ML-DFT (r2SCAN) predicts that the (101) surface plane of intermetallic ErPdSn (space group Pnma) has a ΔE_F* (r2SCAN) of -2.63 eV. ML-DFT (r2SCAN) gives melt-quenched amorphous Si–Ti–Zr–O (19.3 at.% Si, 7.3 at.% Ti, 6.7 at.% Zr and 66.7 at.% O) (remark: a learned potential made the glass) a low-frequency dielectric constant of 8.2. ML-DFT (r2SCAN) predicts that the neutral Ba vacancy (VBa) in intermetallic BaAgAlSn₂ (space group I4̄m2) (Ba-rich) has an energy of formation of 2.98 eV. ML-r2SCAN with HSE06 band edges gives interstitial H in Sr2Sn (space group Pnma) (remark: further charges may be stable) an ε(+/0) − Ev of 0.22 eV. ML-hybrid DFT (HSE06) gives melt-quenched amorphous GeSbSe (atomic ratio Ge:Sb:Se = 40:8:52) (remark: a learned potential made the glass) a predicted electronic band gap ignoring tail states of 1.81 eV. ML-hybrid DFT (HSE06) predicts that AlRbGeO₄ (space group P31c) has a clamped-ion dielectric permittivity ε(∞) of 2.48. ML-r2SCAN+rVV10 gives Li2ZnSiTe4 (space group I-42m) a formation energy of -0.58 eV atom⁻¹. an ML model of a dielectric-dependent hybrid + spin-orbit coupling gives the interface of Ba₀.₅Pb₀.₅HfO₃ with Sr₀.₅Pb₀.₅Hf₀.₇₅Sn₀.₂₅O₃, pseudomorphic on LaGa₀.₂₅Sc₀.₇₅O₃(001) (remark: this method failed a lab check) a band offset VBM(Ba₀.₅Pb₀.₅HfO₃) − VBM(Sr₀.₅Pb₀.₅Hf₀.₇₅Sn₀.₂₅O₃) of -0.12 eV. ML-r2SCAN+rVV10 gives CdSrSbAt (space group R3̄m) an electron effective mass of 0.137 m_e. ML-r2SCAN+rVV10 gives monolayer ZrS2 on Cu(111) a rigid work of separation of 1.16 J m-2. ML-r2SCAN with HSE06 band edges gives the C vacancy (VC) in Ca₈In₂CN₂S₁₀ (space group P3̄m1) (in the growth that favours it most) (remark: further charges may be stable) a defect formation energy with EF halfway between the VBM and CBM of 2.48 eV. ML-r2SCAN+rVV10 predicts that Pb3MgBr8 (space group R-3m) has an electron effective mass of 0.51 m_e. ML-DFT (r2SCAN) gives Pb on diamond(111) an interface energy per unit area of 3.87 J m-2. ML-DFT (r2SCAN) predicts that the neutral Pd vacancy (VPd) in RuPdP (ruthenium palladium phosphide) (space group Pnma) (Pd-rich) has an energy of formation of 0.98 eV. ML-r2SCAN+rVV10 predicts that Nb₂B₃(010) (Cmcm) on top of Sb₂Te(0001) (P3̄m1) (remark: this method failed a lab check) has a work of separation W_sep of 2.41 J m-2. ML-DFT (r2SCAN) gives a NbTc gate on amorphous HfO₂ (remark: a learned potential made the glass; this method failed a lab check) an effective work function of 3.86 eV.